Surrogate-model predictions

ML-r2SCAN+rVV10 gives Na(110) deposited on molybdite-structured MoO3(100) (remark: this method failed a lab check: a work of adhesion's change between two substrates) a separation work of 2.3 J m⁻².

ML-r2SCAN+rVV10 gives a film of tetragonal RuO2(101) on tetragonal YSi2(001) an ideal work of separation (W_sep) of 3.5 J m⁻².

ML-r2SCAN+rVV10 predicts that F-43m NbFeSb(110) on F-43m BAs(110) has an ideal work of separation (W_sep) of 2 J m⁻².

ML-r2SCAN+rVV10 gives R-3m HgIn(01-12) on P42/mnm TaO2(110) an ideal work of separation (W_sep) of 1.1 J m⁻².

ML-r2SCAN+rVV10 gives a film of cubic Mo3Ge(111) on rhombohedral Ba2NF(0001) (remark: this method failed a lab check: work of separation) an ideal work of separation (W_sep) of 1.4 J m⁻².

ML-r2SCAN+rVV10 predicts that a film of tetragonal CuAl2(211) on hexagonal MoC(11-20) has an ideal work of separation (W_sep) of 3.5 J m⁻².

ML-r2SCAN+rVV10 gives a film of hexagonal ScB2(10-11) on cubic TmAu(110) an ideal work of separation (W_sep) of 2.5 J m⁻².

ML-r2SCAN+rVV10 predicts that a film of cubic LaSb(100) on cubic Rh2P(111) has an ideal work of separation (W_sep) of 1.9 J m⁻².

ML-r2SCAN+rVV10 predicts that a film of cubic CoAl(111) on orthorhombic PdGe(111) has an ideal work of separation (W_sep) of 4 J m⁻².

ML-r2SCAN+rVV10 predicts that Im-3m V(100) on P6/mmm LaGa2(10-12) has an ideal work of separation (W_sep) of 3.5 J m⁻².

ML-r2SCAN+rVV10 predicts that a film of tetragonal Zr3Te(100) on cubic LaCd(100) has an ideal work of separation (W_sep) of 2.4 J m⁻².

ML-r2SCAN+rVV10 gives C2/c BiO2(100) on R-3m CdCN2(01-12) an ideal work of separation (W_sep) of 0.5 J m⁻².

ML-r2SCAN+rVV10 predicts that a film of orthorhombic TaNi3(010) on cubic HgPo(100) has an ideal work of separation (W_sep) of 3.2 J m⁻².

ML-r2SCAN+rVV10 predicts that a film of rhombohedral Ni3S2(01-12) on cubic SrTiO3(100) (remark: this method failed a lab check: work of separation) has an ideal work of separation (W_sep) of 1.4 J m⁻².

ML-r2SCAN+rVV10 gives P6222 NbSi2(10-11) on R-3m Pt2Te3(0001) an ideal work of separation (W_sep) of 1.3 J m⁻².

ML-r2SCAN+rVV10 predicts that a film of hexagonal CaAgAs(10-10) on tetragonal AgYTe2(001) has an ideal work of separation (W_sep) of 1.1 J m⁻².

ML-r2SCAN+rVV10 gives Im-3m K(110) on Pnma Ca3SiO(001) (remark: this method failed a lab check: work of separation) an ideal work of separation (W_sep) of 0.4 J m⁻².

ML-r2SCAN+rVV10 gives a film of tetragonal Nb3Si(100) on rhombohedral Fe2O3(01-12) (remark: this method failed a lab check: work of separation) an ideal work of separation (W_sep) of 2.6 J m⁻².

ML-r2SCAN+rVV10 gives a film of orthorhombic CoGe2(110) on rhombohedral La4Ti3O12(01-12) (remark: this method failed a lab check: work of separation) an ideal work of separation (W_sep) of 1 J m⁻².

ML-r2SCAN+rVV10 predicts that P63/mmc Zr3Al3C5(0001) on P63/mmc Hf(10-10) has an ideal work of separation (W_sep) of 3.1 J m⁻².

ML-r2SCAN+rVV10 predicts that a film of cubic YB6(111) on hexagonal SrAg5(0001) has an ideal work of separation (W_sep) of 1.6 J m⁻².

ML-r2SCAN+rVV10 gives a film of hexagonal BaAg5(0001) on cubic YPd3(100) an ideal work of separation (W_sep) of 2.7 J m⁻².

ML-r2SCAN+rVV10 predicts that a film of cubic FeSi(100) on cubic PbTe(100) has an ideal work of separation (W_sep) of 1.6 J m⁻².

ML-r2SCAN+rVV10 predicts that a film of cubic TbAs(100) on cubic GeTe(110) (remark: this method failed a lab check: work of separation) has an ideal work of separation (W_sep) of 0.7 J m⁻².